Surrogate-model predictions

Q: What does estimated r2SCAN+rVV10 give for Mo3Al2C(100)/titanium monoselenide (10-10)?
A: The interfacial work of separation is 2.8 J/m2.

Task: estimate the estimated r2SCAN+rVV10 result for MgAu(110)/calcium pyrovanadate (001) (remark: this method failed a lab check: work of separation).
Answer: interfacial work of separation 1.2 J/m2

Task: estimate the estimated r2SCAN+rVV10 result for P63/mmc Cr2AlC(0001) on Immm CsS(010) (remark: this method failed a lab check: work of separation).
Answer: interfacial work of separation 1.6 J/m2

Task: estimate the estimated r2SCAN+rVV10 result for BaNbO3(100)/tetragonal zirconia(001) (remark: this method failed a lab check: work of separation).
Answer: interfacial work of separation 1.3 J/m2

Q: What does estimated r2SCAN+rVV10 give for trichromium silicide (110)/NaMgAs(001) (remark: this method failed a lab check: work of separation)?
A: The interfacial work of separation is 1.3 J/m2.

Task: estimate the estimated r2SCAN+rVV10 result for Pd3S(110)/zinc orthostannate (100) [spinel (110)] (remark: this method failed a lab check: work of separation).
Answer: interfacial work of separation 1.8 J/m2

Q: What does estimated r2SCAN+rVV10 give for Pm-3m SrTl(110) on P-4m2 Ga2AsP(112) [zincblende (110)] (remark: this method failed a lab check: work of separation)?
A: The interfacial work of separation is 1.3 J/m2.

Task: estimate the estimated r2SCAN+rVV10 result for TiGa3(112)/Bi4Se3(0001).
Answer: interfacial work of separation 0.8 J/m2

Task: estimate the estimated r2SCAN+rVV10 result for Cmcm CaTi2O4(021) on Pm-3m FeCo(110).
Answer: interfacial work of separation 3.6 J/m2

Q: What does estimated r2SCAN+rVV10 give for Fd-3m Pd13Te3(111) on P6/mmm YCu5(0001)?
A: The interfacial work of separation is 3.7 J/m2.

Task: estimate the estimated r2SCAN+rVV10 result for I4/mcm CuAl2(110) on P63/mmc BaAgSb(0001) (remark: this method failed a lab check: work of separation).
Answer: interfacial work of separation 0.9 J/m2

Q: What does estimated r2SCAN+rVV10 give for yttrium monoselenide (100)/bismuth diselenide (100) (remark: this method failed a lab check: work of separation)?
A: The interfacial work of separation is 1.8 J/m2.

Q: What does estimated r2SCAN+rVV10 give for vanadium diboride (10-12)/LaMg2(111)?
A: The interfacial work of separation is 3.2 J/m2.

Q: What does estimated r2SCAN+rVV10 give for Pmc21 AlGaN2(100) [wurtzite (11-20)] on Pbcn Rh2O3(100)?
A: The interfacial work of separation is 3.8 J/m2.

Q: What does estimated r2SCAN+rVV10 give for thallium iodide (001)/InGaSb2(100) [zincblende (110)]?
A: The interfacial work of separation is 0.5 J/m2.

Q: What does estimated r2SCAN+rVV10 give for rhombohedral alumina(0001)/potassium nitrate (11-20)?
A: The interfacial work of separation is 1 J/m2.